Task: estimate the ML-r²SCANh result for Zn2PdBr4Cl2 (C2/m).
Answer: static dielectric constant ε0 5.70

Q: What does ML-HSE06 hybrid DFT give for indium at the antimony position in Mg2SbN3 (Cmc21) (remark: further charges may be stable)?
A: The E(+/0) - E_VBM is 0.64 eV.

Task: estimate the ML-HSE06 with spin–orbit coupling result for the interface of In0.1875Al0.8125As with AlAs0.5625Sb0.4375, (110) orientation, at the in-plane lattice constant of GaAs (remark: this method failed a lab check).
Answer: conduction band lineup (AlAs0.5625Sb0.4375 measured from In0.1875Al0.8125As) -0.16 eV

Task: estimate the ML-r2SCAN meta-GGA result for the Pt host with In solute at T = 450 K.
Answer: segregation free energy at grain boundaries (ΔF_seg) -0.20 eV

Task: estimate the ML-r2SCAN meta-GGA result for Mn3Pt12Pa (P4/nnc).
Answer: intraband plasma frequency 3.92 eV

Task: estimate the ML-r²SCAN+rVV10 with HSE06 band edges result for the Pd (111)–ML PtTe2 interface (remark: this method failed a lab check).
Answer: φBn 1.03 eV

Q: What does ML-r²SCAN+rVV10 with HSE06 band edges give for iron at the strontium position in SrTe (Fm-3m) (growth conditions giving the lowest defect formation energy) (remark: further charges may be stable)?
A: The formation energy ΔEf with the Fermi level at the center of the bandgap is 1.71 eV.

Task: estimate the ML-r2SCAN meta-GGA result for Li5InSe2S2 (Cmce).
Answer: static dielectric constant ε0 9.6

Q: What does ML-RPBE give for the (111) face of FeIr3 (Pm-3m)?
A: The N adsorption energy (RPBE) is -0.32 eV.

Q: What does ML-HSE06 with spin–orbit coupling give for the interface of Zn0.1875Cd0.8125Se with InAs0.4375P0.5625, (001) orientation, at the in-plane lattice constant of InP (remark: this method failed a lab check)?
A: The valence band lineup (Zn0.1875Cd0.8125Se measured from InAs0.4375P0.5625) is -0.56 eV.

Task: estimate the ML-r²SCAN+rVV10 result for the (201) face of SbAs3Se6 (P21/m).
Answer: ionisation energy 5.15 eV

Q: What does ML-r²SCAN on a learned potential's paths give for yttrium vacancy hopping in YGaO3 (Pnma) (ion charge: 3, path: the easiest)?
A: The E_mig is 3.52 eV.

Q: What does ML-r²SCAN+rVV10 with HSE06 band edges give for MgTiO3 (0001) [R-3] grown on Ge (111) [Fd-3m]?
A: The valence band lineup (MgTiO3 measured from Ge) is -3.85 eV.

Q: What does ML-r²SCAN+rVV10 give for K2CeGaSCl7 (Pnma)?
A: The predicted Eg is 1.22 eV.

Q: What does ML-r2SCAN meta-GGA give for the (221) face of CaLa3Co (Pm-3m)?
A: The surface energy is 0.70 J/m2.

Task: estimate the ML-r²SCAN+rVV10 result for NpH8C8NO2 (Ccce).
Answer: effective mass of a hole (m*h) 18.7 m₀

Q: What does ML-r²SCAN+rVV10 give for the (101) face of Cs2(SH)(SeH) (P42/m)?
A: The ionisation energy is 4.48 eV.

Task: estimate the ML-r2SCAN meta-GGA result for an amorphous SiO2/HfO2 gate stack with 75% Na–25% Eu oxide dipole layer (remark: a learned potential made the glass; this method failed a lab check; the HfO2 is largely crystalline).
Answer: change in threshold voltage -1.346 V

Q: What does ML-r²SCAN+rVV10, with PBEsol+U's ε∞ give for Tl3Mg2PaSe6 (C2/m)?
A: The static dielectric constant ε0 is 24.0.

Task: estimate the ML-r2SCAN meta-GGA result for the (11-20) face of CaSrNF (R3m) (from the bulk band edges).
Answer: ionisation energy 2.55 eV

Task: estimate the ML-r²SCAN with HSE06 band edges result for a MoN/InAs (001) Schottky contact (remark: this method failed a lab check).
Answer: φBn -0.41 eV

Task: estimate the ML-r2SCAN meta-GGA result for Na2Ca3H2(PO4)2 (P21/c).
Answer: predicted Eg 5.69 eV

Q: What does ML-HSE06 with spin–orbit coupling give for the interface of In0.0625Ga0.9375As0.75Sb0.25 with Si0.5625Ge0.4375, (110) orientation, at the in-plane lattice constant of GaAs (remark: this method failed a lab check)?
A: The conduction band lineup (Si0.5625Ge0.4375 measured from In0.0625Ga0.9375As0.75Sb0.25) is -0.15 eV.

Q: What does ML-r2SCAN meta-GGA give for Ni0.3Ga0.24Fe0.24B0.22 glass (remark: a learned potential made the glass; the modulus is about 15% above a fully relaxed glass's)?
A: The Young's modulus is 133 GPa.